# Output of a DFT surrogate for possibly hypothetical materials (not calculations)

ML-r2SCAN with HSE06 band edges predicts that IrO2 on O-terminated diamond(001) (remark: this method failed a lab check) has a φ$_{Bn}$ of 3.14 eV.
ML-r2SCAN+rVV10 gives the MoO$_3$(100)/Co$_2$Si(100) interface, lattice match 2 (remark: this method failed a lab check) a separation work of 1.84 J m⁻².
ML-r2SCAN+rVV10 predicts that Te$_{35}$Ge$_{28}$Ga$_{19}$Si$_{18}$ glass (remark: a learned potential made the glass) has a formation energy per atom (E$_{form}$) of 0.00 eV atom⁻¹.
ML-r2SCAN+U gives LiVO(AsO4) (Pmc21) a hole effective mass m$_p$* of 10.9 m_e.
ML-DFT-r2SCAN gives HfNbAl$_6$ (No. 139) a plasma energy of 3.27 eV.
ML-DFT-HSE06 predicts that CeSn$_7$S$_{16}$ (No. 83) has a predicted VBM–CBM gap of 1.64 eV.
ML-r2SCAN, quasi-harmonic to first order gives NdRhSn (No. 189) a mean linear thermal expansion coefficient at 300 K from r2SCAN of 12.2 ppm/°C.
ML-DFT-r2SCAN gives Ta$_2$O$_5$–MgO–SiO$_2$ glass (32.5 mol% Ta$_2$O$_5$, 57 mol% MgO, 10.6 mol% SiO$_2$) (remark: a learned potential made the glass) a formation energy per atom (ΔE$_f$) of -2.96 eV atom⁻¹.
ML-DFT-r2SCAN predicts that Mn$_3$Zn$_7$InPd$_4$Rh$_4$ (No. 164) has a ΔH$_f$ of -0.49 eV atom⁻¹.
ML-r2SCAN+rVV10 with HSE06 band edges gives P63/mmc LiNbO2(0001) on P4mm PbTiO3(100) a valence band offset ΔE$_v$ (positive if lower in PbTiO$_3$) of 2.26 eV.
ML-DFT-r2SCAN predicts that a (10-2)-oriented Mg$_4$Pd$_2$In$_5$ surface (No. 10) has a vacuum work function of 4.02 eV.
ML-DFT-HSE06 predicts that CsPrMo$_2$O$_8$ (No. 49) has a high-frequency dielectric constant of 3.17.
ML-DFT-HSE06 predicts that ZrFeRuIn (P1) has a predicted VBM–CBM gap of 0.00 eV.
ML-DFT-HSE06 predicts that Ac$_3$GaO$_6$ (No. 36) has a high-frequency dielectric constant of 3.67.
ML-DFT-r2SCAN predicts that the (10-11) surface of MnZr2N3 (P-3m1) has a surface energy γ of 1.58 J m⁻².
ML-r2SCAN+rVV10 predicts that Hf$_{0.84}$Al$_{0.09}$Sc$_{0.07}$O$_{1.47}$N$_{0.3}$ glass (remark: a learned potential made the glass) has a mass density of 8.95 g cm⁻³.
ML-HSE06, on the structure from r2SCAN gives Lu$_4$O$_2$NH$_5$ (No. 111) a high-frequency dielectric constant of 4.69.
ML-r2SCAN with HSE06 band edges predicts that Ni3Si on 6H-SiC(000-1) (remark: this method failed a lab check) has a φ$_{Bn}$ of 0.96 eV.
ML-DFT-r2SCAN predicts that Cs$_8$K$_3$RbRu$_4$F$_{24}$ (No. 2) has a hole effective mass m$_p$* of 48 m_e.
ML-r2SCAN+U predicts that Li4NiTi2O7 (Cc) has a ΔH$_f$ of -2.61 eV atom⁻¹.
ML-DFT-HSE06 gives terbium substituting for magnesium in K$_2$MgH$_4$ (No. 139) (remark: further charges may be stable; 4f levels left out) an ε(1+/0) − E$_v$ of 3.38 eV.
ML-DFT-r2SCAN predicts that Ti$_2$MoPb (No. 225) has a compression modulus of 148 GPa.
ML-r2SCAN+rVV10 predicts that amorphous Zr68Ti18In14 oxide (remark: a learned potential made the glass) has a formation energy per atom (E$_{form}$) of -3.40 eV atom⁻¹.
ML-r2SCAN+rVV10 predicts that Cs$_3$NiSb$_5$Se$_2$S$_8$ (No. 14) has a shear modulus G of 10.6 GPa.
ML-DFT-r2SCAN predicts that Ca$_2$Al$_{15}$InCu$_2$ (No. 25) has a plasma energy of 5.17 eV.
ML-DFT-r2SCAN predicts that the (102) surface plane of Nb$_3$Ge (niobium-germanium) (No. 82) has a vacuum work function of 3.90 eV.
ML-r2SCAN+rVV10 gives amorphous Zr52Si26B17La5 oxynitride with 38% N (remark: a learned potential made the glass) a mass density of 4.51 g cm⁻³.
ML-DFT-r2SCAN gives the (0001) surface plane of Co$_2$C (dicobalt carbide) (No. 194) a surface energy γ of 2.18 J m⁻².
ML-r2SCAN+U+rVV10 gives a (010)-oriented NaMo$_2$O$_4$ surface (No. 15) an ionisation energy of 3.50 eV.
ML-r2SCAN+U gives Mg$_3$VO$_4$ (No. 139) (remark: without LO-TO splitting) a top zone-centre optical mode of 574 1/cm.
ML-DFT-r2SCAN gives KNaRh2Sn5 (I4/mcm) a bulk resistivity at room temperature of 71 μΩ-cm.
ML-r2SCAN+U gives BaZnFeF$_7$ (No. 14) (remark: without LO-TO splitting) a top zone-centre optical mode of 571 1/cm.